# Values estimated by a neural network for known or invented materials

PbSn2O2Te (I4/mmm, No. 139), (211) face
functional: ML-r²SCAN+rVV10
surface energy σ: 0.37 J/m^2

HoNiB4 (I4/mmm, No. 139), (001) face
functional: ML-DFT (r2SCAN)
surface energy σ: 2.55 J/m^2